These calculated values have been blurred a little, so none is exact.

The approximate HSE06 number for the transition level above valence band (0/-1) of N at the Se position neighboring Ta at the W position in 2H-tungsten diselenide is 0.6 eV.
For the transition level above valence band (+1/-1) of Sn at the Si position neighboring an interstitial K atom in α-quartz silica (P3221) (remark: the host may rearrange around Sn_Si–K_i(-1)), approximate r2SCAN yields 3.32 eV.
Question: For a hafnium–oxygen divacancy in orthorhombic HfO2 (hafnium oxide) (Pca21) (remark: the host may rearrange around v_Hf–v_O(+2); a lower state of v_Hf–v_O(+2) may be missing; the host may rearrange around v_Hf–v_O(+1)), what is the transition level above valence band (+2/+1) in approximate HSE06? Answer: about 1.49 eV.
With the approximate HSE06 functional, the transition level above valence band (+3/0) for Hf at the La position neighboring N at the O position in hexagonal lanthanum oxide (P-3m1) works out to 2.11 eV.
The transition level above valence band (0/-1) that approximate HSE06 assigns to B vacancy in cubic BAs (F-43m) is 0.72 eV.
The transition level above valence band (-1/-2) that approximate r2SCAN assigns to Zn at the Al position neighboring Zn at the Al position in AlN (aluminum nitride) is about 1.65 eV.
With the approximate PBE0 functional, the transition level above valence band (+2/-2) for C on O's site next to Si on Hf's site in monoclinic HfO2 (P21/c) works out to 4.2 eV.
Estimated transition level above valence band (-1/-2) for Cl at the O position neighboring Zr at the Al position in α-alumina (remark: Cl_O–Zr_Al(-1) has rearranged away from the named sites; the host may rearrange around Cl_O–Zr_Al(-1); Cl_O–Zr_Al(-2) has rearranged away from the named sites; the host may rearrange around Cl_O–Zr_Al(-2)) (approximate HSE06): about 7.9 eV.
Going by approximate HSE06, the transition level above valence band (+1/0) for Al at the Ga position neighboring a native O interstitial in monoclinic InGaZnO4 (IGZO) (P2/m, ordered alloy phase) should be about 1.14 eV.
For B at the Ga position neighboring the Ga vacancy in GaN (gallium nitride) (remark: B_Ga–v_Ga(+2) can rearrange into a lower defect; the host may rearrange around B_Ga–v_Ga(+2); B_Ga–v_Ga can rearrange into a lower defect), the transition level above valence band (+2/+1) expected from approximate r2SCAN is -0.51 eV.
[approximate HSE06] The transition level above valence band (0/-1) for As at the N position neighboring Cd at the Ga position in GaN (gallium nitride) (remark: As_N–Cd_Ga can rearrange into a lower defect) is about 1.97 eV.
At the approximate HSE06 level, the transition level above valence band (+1/0) for Zn on Ga's site next to interstitial Li in β-Ga2O3 (C2/m) is 0.45 eV.
System: F at the O position neighboring the Al vacancy in alpha-alumina (R-3c) (remark: the host may rearrange around F_O–v_Al(+1)); functional: approximate r2SCAN; transition level above valence band (+1/0): 0.3 eV.
The value we adopt for the approximate PBE0 transition level above valence band (+4/+2) of N on O's site next to a vacancy of In in InGaZnO4 (P2/m, an ordered alloy) (remark: N_O–v_In(+4) may not be converged; N_O–v_In(+2) may not be converged) is 1.60 eV.
This section concerns F on O's site next to interstitial H in ZrSiO4 (I41/amd), whose transition level above valence band (+2/0) in approximate r2SCAN is 3.8 eV.
For reference, the approximate HSE06 transition level above valence band (+1/0) for N on O's site next to interstitial Cu in monoclinic HfO2 (P21/c) is 2.25 eV.
Property: transition level above valence band (0/-2); system: an oxygen divacancy in monoclinic ordered Hf0.5Zr0.5O2 (Pc, ordered alloy phase); approximate PBE0 value: 5.3 eV.
For the transition level above valence band (+1/0) of Ge at the Ga position neighboring N at the O position in monoclinic gallium oxide, approximate PBE0 yields 2.22 eV.
